Machine-learning estimates, not calculations

Compound & Theory & Remark & Work of separation [J m⁻²] \\
\hline
HfSi2(010) on top of Mg3NF3(100) & ML-r2SCAN+rVV10 & this method failed a lab check: work of separation & 1 \\
Pt2Si3(10-10) on top of Na(110) & ML-r2SCAN+rVV10 & - & 1.6 \\
Ta2C(0001) on top of Sr3V2O8(0001) & ML-r2SCAN+rVV10 & this method failed a lab check: work of separation & 0.9 \\
P63/mmc Cd(10-10) on Cmcm HfGe2(021) & ML-r2SCAN+rVV10 & - & 1.2 \\
Ce(001) on SrMoO4(112) (scheelite structure) & ML-r2SCAN+rVV10 & this method failed a lab check: a work of adhesion's change between two substrates & 2.1 \\
VTc(100) on top of Fe2B(101) & ML-r2SCAN+rVV10 & - & 4.9 \\
Fd-3m LiGa(111) on P6/mmm YB2(10-10) & ML-r2SCAN+rVV10 & - & 2.8 \\
ZrPtGe(001) on top of HfTe2(0001) & ML-r2SCAN+rVV10 & - & 1.1 \\
PdTe2(0001) on top of Ta5N6(0001) & ML-r2SCAN+rVV10 & - & 2.1 \\
HfMo2(111) on top of Ir(110) & ML-r2SCAN+rVV10 & - & 6 \\
fcc Co(111) on top of CuS(0001) & ML-r2SCAN+rVV10 & - & 2.8 \\
Bi(0001) on top of Ir4Si5(001) & ML-r2SCAN+rVV10 & - & 1.1 \\
CuAu(110) on top of W5Si3(100) & ML-r2SCAN+rVV10 & - & 2.7 \\
HfRu(110) on top of Rh(110) & ML-r2SCAN+rVV10 & - & 5.2 \\
LaCu2(0001) on top of Bi2O2Se(103) & ML-r2SCAN+rVV10 & this method failed a lab check: work of separation & 2.7 \\
Cmcm Nb2B3(010) on Fm-3m ThP(100) & ML-r2SCAN+rVV10 & - & 2.5 \\